formula, symmetry, method, m_e* [m_e]
KNaAgAs, Pm, ML-r2SCAN+rVV10, 0.29
NiV2(AsO4)2(OH)2, P-1, ML-r2SCAN+U, 8.7
HfMnIn2Te3Se3, Cmmm, ML-r2SCAN+rVV10, 0.49
Sc₂MnTeO₈, Cmmm, ML-r2SCAN+U, 2.9
V₂BeO₆, P4₃2₁2, ML-r2SCAN+U, 6.0
PtNaKF₆, P312, ML-r²SCAN, 16.7
UCaNa₂S₄, I-4m2, ML-r2SCAN+rVV10, 4.8
VTl₃Se₄, Pnma, ML-r²SCAN, 2.48
YTi2GaO7, P-1, ML-r²SCAN, 5.6
C14H18N2O5Zn, C2/c, ML-r2SCAN+rVV10, 6.5
Rb3SeS2, P-62m, ML-r2SCAN+rVV10, 0.45
RuCs₂O₂Br₄, I4/mmm, ML-r2SCAN+rVV10, 2.9